Estimated by a model fitted to DFT

| Crystal | Method | Remark | W_sep [J m-2] |
|---|---|---|---|
| ScPt (110)/MgCN2 (11-20) stack | ML-estimated r²SCAN+rVV10 | this method failed a lab check: work of separation | 1.1 |
| I4/mmm VNi3(112) on I4/mcm Ta2Ni(110) | ML-estimated r²SCAN+rVV10 | - | 5.73 |
| Ir (001)–TaN-terminated TaN (11−21) (ε-TaN structure) interface | ML-estimated r²SCAN+rVV10 | this method has passed no lab check, and failed one on pairs that react | 4.34 |
| MnAs (10-11)/BaPdS2 (110) stack | ML-estimated r²SCAN+rVV10 | this method failed a lab check: work of separation | 1.04 |
| Ge (100)/cubic CdS (110) stack | ML-estimated r²SCAN+rVV10 | - | 1.01 |
| Pm-3m Ni3Si(100) on I-42m Zr3GeO8(001) | ML-estimated r²SCAN+rVV10 | this method failed a lab check: work of separation | 1.97 |
| Li2ZrF6 (10-11)/AlN (10-10) stack | ML-estimated r²SCAN+rVV10 | - | 1.08 |
| P63/mmc NbSe2(0001) on Pm-3m YPt3(100) | ML-estimated r²SCAN+rVV10 | - | 1.88 |